Crystal & Space group & Theory & Result \\
\hline
Ca2GaBi5 & I4mm & ML-r2SCAN+rVV10 & bare intraband plasma frequency ħω_p 5.73 eV \\
SrB2Se4 & I-4 & ML-DD-r2SCANH with spin-orbit coupling & difference between the lowest direct and fundamental band gaps (E$_{dir}$ − E$_{g}$) in DD-r2SCANH 0.059 eV \\
Be$_{4}$ZnGa$_{3}$Pt$_{3}$W & P-4 & ML-r²SCAN & absorptive part of the interband relative permittivity at 2 eV 15.9 \\
Sc$_{3}$Zn$_{3}$B & Fd-3m & ML-r²SCAN & bare intraband plasma frequency ħω_p 1.93 eV \\
YNi$_{2}$Ga$_{2}$ & P4/nmm & ML-r²SCAN & reflectance at 633 nm 60.3 % \\
Y2MgVO6 & P21/c & ML-r2SCAN+U & Poisson ratio (ν) 0.276 \\
Sm$_{3}$Mn$_{3}$Co$_{6}$B$_{4}$Pd$_{12}$ & C2/m & ML-r²SCAN & ρ$_{calc}$ 9.6 g/cm³ \\
GeSc2O7 & P21 & ML-r2SCAN+U and HSE06 & hydrostatic charge coefficient d$_{h}$ (absolute value) 3.01 pC/N \\